Machine-learning estimates, not calculations

{"compound": "monoclinic HfO2", "system": "Y-on-Hf substitution and Ni on the Hf sublattice on neighbouring sites", "method": "estimated HSE06", "remark": "shallow levels aren't counted", "transition level above valence band (-3/-4) [eV]": 5.41}